Output of a DFT surrogate

When a BaSrTi2O6 (110) (I4mm) [perovskite (100)]/PtSn (10-10) (P6_3/mmc) junction is calculated with ML-r2SCAN+rVV10 (remark: this method failed a lab check), the work of separation is 0.92 J/m². We ran ML-DFT-r2SCAN on AgTeO4 [P2_1/c] and found that its electronic permittivity is 8.6. When the CdCo/HfSiO4 interface, with 7 interfacial O atoms per nm² is calculated with ML-DFT-r2SCAN (remark: a learned potential made the glass), the unrelaxed work of separation is 1.75 J/m². When YNi2Al2(103) [I4/mmm] is calculated with ML-DFT-r2SCAN, the surface energy is 1.55 J/m². When Mn_Cu in CuGePS [R3m] (defect formation energy minimized over growth conditions) is calculated with ML-r2SCAN with HSE06 band edges (remark: further charges may be stable), the formation energy with Fermi level in mid gap is 0.64 eV. When the (110) surface of Na2O [Fm-3m] (from the bulk band edges) is calculated with ML-DFT-r2SCAN, the ionization potential is 3.78 eV. We ran ML-r2SCAN+rVV10 with HSE06 band edges on monolayer PdSe2 in contact with Cu (111) (remark: this method failed a lab check) and found that its electron barrier is 0.91 eV. We ran ML-DFT-r2SCAN on HfB2 on O-terminated diamond(001) and found that its interface energy is -3.61 J/m².